Formula	Symmetry	Case	Theory	Remark	Result
Li2Ni(PO4)F	Pnma, no. 62	-	ML-r2SCAN+U	-	width of the magnon spectrum 5.9 meV
HfAgAu2Al2	P-3m1, no. 164	-	ML-r2SCAN	-	average speed of sound 2.15 km/s
Zn4SO3	R3m, no. 160	-	ML-r2SCAN+rVV10 and r2SCAN	-	maximum shear piezoelectric coefficient d 10.6 pC/N
Cu7Au2Ga	I4/mmm, no. 139	-	ML-r2SCAN	-	imaginary part of the interband dielectric function at 3 eV 8.0
La6Sb5S	C2/m	-	ML-r2SCAN+rVV10	-	imaginary part of the interband dielectric function at 0.5 eV 0.57
RbAg3Sn2As4S12	P-1, no. 2	-	ML-r2SCAN+rVV10	-	phonon free energy at 200 K 5.7 meV per atom
LaCoSO6	P-31c, no. 163	-	ML-HSE06	-	predicted minimum direct band gap 4.52 eV
amorphous Si32N38C20H10 at 2.764 g/cm³	-	-	ML-r2SCAN+rVV10	a learned potential made the glass; the potential biases the coordination	average atomic coordination 3.4
Li25Tl3Zn5Ru2	P21	neutral Tl vacancy	ML-PBEsol	-	vacancy-induced change in total magnetic moment 0.003 μ_B
CaSc3Ag2As2	P4/mmm, no. 123	-	ML-r2SCAN	-	density of states at the Fermi energy 0.461 per eV per atom
HfVPb4	R3m, no. 160	-	ML-r2SCAN	-	imaginary part of the interband dielectric function at 1.5 eV 32.4
Ac4AsS3	C2/m, no. 12	-	ML-r2SCAN	-	product of resistivity and electron mean free path along the least favourable axis 19.2 ×10⁻¹⁶ Ω m²
Ge6PdSeS4	I-42m, no. 121	-	ML-r2SCAN	-	net magnetization 0.000 μB per atom
SrHg2O3	P-43m, no. 215	at 300 K	ML-r2SCAN	-	phonon thermal conductivity 3.12 W/(m·K)
Ge2SiO6	C2/c, no. 15	-	ML-r2SCAN	-	κ_min 0.831 W/(m·K)
Zr4AgIn5	P4/mmm, no. 123	-	ML-r2SCAN	-	Poisson's ratio σ 0.289
ZnMn2Se4	Fd-3m, no. 227	-	ML-r2SCAN	-	−ε′/ε″ (633 nm) 0.00
Mn2CoSi	Imm2, no. 44	neutral V_Si, Si-rich	ML-r2SCAN	-	total moment difference (final − initial) 1.42 μ_B
rhombohedral RbLaO2(10-11) grown on rhombohedral RbHoS2(11-20)	-	-	ML-r2SCAN+rVV10 with HSE06 band edges	4f levels left out	barrier height for electrons going from the substrate to the film 0.70 eV
Li2Ce2Ta2NbB26	Cm, no. 8	-	ML-r2SCAN	-	maximum plasma frequency 2.36 eV
SrThB4C2	R-3m	-	ML-r2SCAN	-	DOS at EF with SOC 0.219 per eV per atom
ordered Zr1.5Ti0.5Sc	P3m1, no. 156	-	ML-r2SCAN	-	reflectance (λ = 650 nm) 57.9 %
KNpVCl6	P-31c	-	ML-r2SCAN+U+rVV10 shifted to the HSE06 gap	-	α at 589 nm (direct transitions only) 0.0 per μm
Ba2Ni4Al3Sn	F222, no. 22	-	ML-r2SCAN	-	reflectance (λ = 633 nm) 55.8 %